Estimates for ideal, clean interfaces

Crystal; Functional; Remark; Work of separation [J/m²]
Mo(110)/PdCoO2(01−11) (delafossite type) interface; ML-r²SCAN+rVV10; this method has passed no lab check, and failed one on pairs that react; 3.8